Note: every value here is a machine-learned estimate of the named method's result; none was calculated or measured. Some random noise has been added.

If you need the neutral-pair binding energy for the nearest-neighbour pair of substitutional N on the Ge site and the Sn-on-Si substitution in SiGe, ML-estimated HSE06 gives about 0.62 eV.
Modelling one B atom in an interstitial position next to Pd at an interstitial site in germanium with ML-estimated HSE06, one finds that the defect-pair binding energy (all species neutral, positive for attraction) is 1.43 eV.
Going by ML-estimated HSE06, the interstitial binding energy (relative to the existing neutral cluster and a distant neutral interstitial, positive if bound) for one B atom in an interstitial position held at a monovacancy with three Be substituted in its first shell in Si (Fd-3m) should be 3.0 eV.
Our ML-estimated HSE06 estimate of the pair binding energy (energy of the isolated neutral defects minus that of the neutral pair) for the Hf-on-Ge substitution in the first coordination shell of Be substituting for Ge in SiGe is 0.03 eV.
The entry for the first-neighbour pair formed by the Zn_i defect and the Fe_Si substitutional defect in Si (Fd-3m) records the ML-estimated HSE06 pair stabilization energy (energy saved by combining two neutral defects into a neutral complex) as 2.96 eV.
